crystal	functional	remark	estimated E_Tauc [eV]
amorphous Ge10As28Se52Te10	ML-r2SCAN with HSE06's shift	a learned potential made the glass; this method failed a lab check	1.41